Within ML-r²SCAN, Ag/Pd site exchange in Sr₁₈Y₄Si₆Ag₅Pd₆ [Immm] (charge: 0) is found to have a close anti-site pair energy of 0.07 eV.
Within ML-r²SCAN, Rh/Sb site exchange in RhSbS [P2₁3] (charge: 0) is found to have a close anti-site pair energy of 4.91 eV.
Within ML-r²SCAN, Ga/Te site exchange in Y₇Ga₂Te₂ [Imm2] (charge: 0) is found to have a close anti-site pair energy of 0.76 eV.
Within ML-r²SCAN, Ir/Si site exchange in YIrSi [P4/nmm] (charge: 0) is found to have a close anti-site pair energy of 3.40 eV.
Within ML-r²SCAN+rVV10, As/Ge site exchange in GeAs₂Se₄ [R-3m] (charge: 0) is found to have a close anti-site pair energy of 0.07 eV.
Within ML-r²SCAN, Mg/Sc site exchange in Sc₆Mg₃S₁₄ [P3] (charge: 0) is found to have a close anti-site pair energy of -0.02 eV.
Within ML-r²SCAN+rVV10, As/Ga site exchange in ordered Ga₀.₅Al₀.₅As₀.₅P₀.₅ [I2₁2₁2₁] (charge: 0) is found to have a close anti-site pair energy of 2.61 eV.
Within ML-r²SCAN, In/Pt site exchange in Mg₂PtIn [P6₃/mmc] (charge: 0) is found to have a close anti-site pair energy of 1.73 eV.
Within ML-r²SCAN, Si/Co site exchange in CoSi (cobalt monosilicide) [P6₃/mmc] (charge: 0) is found to have a close anti-site pair energy of 3.18 eV.
Within ML-r²SCAN, As and Pd on each other's sites in PdAs2 [Pnnm] (charge: 0) is found to have a close anti-site pair energy of 2.32 eV.
Within ML-r²SCAN, Pd and Sr on each other's sites in Sr8Pd23MoO32 [I-4m2] (charge: 0) is found to have a close anti-site pair energy of 3.31 eV.
Within ML-r²SCAN, Mo/V site exchange in TaV₆Mo₂ [C2/m] (charge: 0) is found to have a close anti-site pair energy of -0.13 eV.